Surrogate-model predictions

TiAl(001) deposited on NiAl(110) was studied in ML-estimated r²SCAN+rVV10, where its work of separation per unit area equals 4.1 J/m^2.
Within ML-estimated r²SCAN+rVV10, R-3m NiCl2(0001) on P41212 TeO2(110) is found to have a work of separation per unit area of 0.2 J/m^2.
Within ML-estimated r²SCAN+rVV10, ThS2(001) deposited on WS2(0001) is found to have a work of separation per unit area of 0.4 J/m^2.
Fd-3m C(111) on P42/mnm MnF2(100) was studied in ML-estimated r²SCAN+rVV10, where its work of separation per unit area equals 1 J/m^2.